formula & symmetry & theory & result \\
\hline
LaRuZn & Pnma & ML-DFT-r2SCAN & cell volume per atom 20.3 A^3/atom \\
K2F5 & P-1 & ML-DFT-r2SCAN & band-gap shift per unit pressure -23 meV/GPa \\
SnTiO4 & P6_322 & ML-DFT-r2SCAN & predicted band gap including spin-orbit coupling 2.66 eV \\
K2Pt3Se4 & Fddd & ML-r2SCAN+rVV10 and r2SCAN & maximum IR mode intensity 77 km/mol \\
Sc24Zn2Co6Ag & Imm2 & ML-DFT-r2SCAN & net magnetic moment μ 0.004 μ_B/atom \\
Cs2TlI3 & Immm & ML-r2SCAN+rVV10 & E_coh (SOC) 2.52 eV atom⁻¹ \\
ZrNCl & Pmmn & ML-r2SCAN+rVV10 & phonon cutoff frequency 755 1/cm \\
SrCaIrCu & R3m & ML-r2SCAN+rVV10 & lowest plasmon energy 7.2 eV \\